ML-HSE06, on the structure from r²SCAN+U predicts that MgFe2O4 (Imma) has a high-frequency dielectric constant (HSE06) of 4.51. ML-r²SCAN+rVV10 with HSE06 band edges predicts that V on Mg's site in MgCd2Se2S (Cmc21) (remark: further charges may be stable) has a (1+/0) charge transition level above the VBM of 1.87 eV. ML-DFT-r2SCAN gives ScInS$_2$ (P6$_3$/mmc, #194) a clamped-ion permittivity ε$_∞$ computed with the r2SCAN functional of 9.5. ML-DFT-r2SCAN gives a TiTc/amorphous HfO$_2$ gate stack, with 4.5 O/nm² at the interface (remark: a learned potential made the glass; this method failed a lab check) an effective metal work function of 4.06 eV. ML-r²SCAN+rVV10 predicts that K6Ac2La4Se3S9 (C2/m) has a hole effective mass m$_h$* of 2.41 m_e. ML-r²SCAN+rVV10 gives glassy ZrO$_2$-Sc$_2$O$_3$-Al$_2$O$_3$-BaO (molar ratio 77.4:9.5:9.5:3.6) (remark: a learned potential made the glass) a gravimetric density of 4.96 g/cm3. ML-r²SCAN+U predicts that Cs$_2$VF$_6$ (Cmcm, #63) (at 300 K) has a lattice contribution to thermal conductivity in the isotopically pure limit of 0.72 W/(m·K). ML-r²SCAN with HSE06's shift predicts that glassy Y$_2$O$_3$-TiO$_2$ (molar ratio 35.1:64.9) (remark: a learned potential made the glass; this method failed a lab check) has an estimated E$_{Tauc}$ of 4.42 eV. ML-DD-RSH-CAM with spin-orbit coupling predicts that Ga8As7P (F-43m) has an estimated band-gap energy of 1.50 eV. ML-DD-RSH-CAM predicts that a Mg$_\text{Ga}$ center in Ga$_2$O$_3$ (R$\bar{3}$c, #167) (remark: further charges may be stable) has a (0/1-) charge transition level above the VBM of 1.76 eV. ML-DFT-r2SCAN predicts that HgAs$_4$ (P4$_1$2$_1$2, #92) (remark: without LO-TO splitting) has an ω$_{max}$(Γ) of 264 cm⁻¹. ML-r²SCAN+rVV10 gives a (0001) slab of Co$_2$Ga$_2$Se$_5$ (P$\bar{3}$m1, #164) a work function of 4.39 eV.